README: all listed values are machine-learned estimates of what the stated method would give and should not be cited as calculations or measurements. Some random noise has been added.

The short answer is that the surrogate r2SCAN interface segregation energy (lowest-energy interface site minus semiconductor bulk site) for the Zr_i defect at an interface site in the TiAl (L10)/Si(111) stack (remark: an idealized interface) is about -1.92 eV.
We report the surrogate r2SCAN interface segregation energy (lowest-energy interface site minus semiconductor bulk site) for the Mo3Si (A15)/Ge(001) heterointerface hosting a single oxygen interstitial (remark: an idealized interface) as -0.7 eV.
This section concerns magnesium occupying one Si site placed at the Pt2Si-on-Si(111) interface (remark: an idealized interface), whose best-site segregation energy (interface minus semiconductor interior) in surrogate r2SCAN is about -1.74 eV.
For carbon at a site normally held by Si at the interface of TiGa3 on Si(001) (remark: an idealized interface), surrogate r2SCAN gives the dopant segregation energy as 0.0 eV.
Estimated segregation energy (best interface site versus semiconductor bulk, negative values favour pile-up) for the PtIn2/Si(111) heterointerface hosting the bismuth-on-Si substitution (remark: an idealized interface) (surrogate r2SCAN): -1.6 eV.
Property: minimum segregation energy (interface minus semiconductor interior, at the most favourable site); system: an extra chromium atom between lattice sites at an interface site in the Sc (hcp)/Ge(001) stack (remark: an idealized interface); surrogate r2SCAN value: about -1.6 eV.
[surrogate r2SCAN] The best-site segregation energy for the N_i defect in the interfacial region of Lu/Si(111) (remark: an idealized interface) is -2.08 eV.
For beryllium occupying one Si site at the Y3Si5/SiGe(110) interface (remark: an idealized interface), surrogate r2SCAN gives the interface segregation energy as about -1.6 eV.
Property: dopant segregation energy (positive if the dopant prefers the semiconductor interior to every interface site); system: the Sc_i defect at the buried interface of Fe3Si-covered Si(111) (remark: an idealized interface); surrogate r2SCAN value: -2.5 eV.
This section concerns an interface between ErBi and Si(110) containing the titanium interstitial (remark: an idealized interface), whose interfacial segregation energy in surrogate r2SCAN is about -1.3 eV.
The dopant segregation energy (positive if the dopant prefers the semiconductor interior to every interface site) for magnesium on the Ge sublattice in the interfacial region of La3Se4 (relaxed from COD 1537932)/Ge(001) (remark: an idealized interface), according to surrogate r2SCAN, is -1.8 eV.
